- Ba₃Al₂Si₄ [C2/m, no. 12]: ML-r2SCAN meta-GGA elastic stiffness C66 41.4 GPa
- InScAl [Cmcm, no. 63]: ML-r2SCAN meta-GGA elastic stiffness C66 54.1 GPa
- C₁₆H₁₆Ti₂O₄ [P2₁/m, no. 11]: ML-r2SCAN+rVV10 elastic stiffness C66 8.2 GPa
- InSi₂Sb [I-42d, no. 122]: ML-r2SCAN meta-GGA elastic stiffness C66 44.7 GPa
- ScAgMg [Pnma, no. 62]: ML-r2SCAN meta-GGA elastic stiffness C66 36.6 GPa
- ordered CaCu₂As₀.₅P₁.₅ [P-4m2, no. 115]: ML-r2SCAN meta-GGA elastic stiffness C66 36.8 GPa
- NaTc₁₂Br₂₅ [P-1, no. 2]: ML-r2SCAN+rVV10 elastic stiffness C66 8.1 GPa
- Ca₅ScAg₆ [Immm, no. 71]: ML-r2SCAN meta-GGA elastic stiffness C66 20.9 GPa
- Ta15Ga10Co11Ru2 [P21/m]: ML-r2SCAN meta-GGA elastic stiffness C66 105.3 GPa
- Zn₃OF₁₁ [Pc, no. 7]: ML-r2SCAN+U+rVV10 elastic stiffness C66 16.5 GPa
- Pb₂LaAl₂O₇ [I4/mmm, no. 139]: ML-r2SCAN meta-GGA elastic stiffness C66 108.6 GPa
- AgInGeO₄ [I-4, no. 82]: ML-r2SCAN meta-GGA elastic stiffness C66 20.5 GPa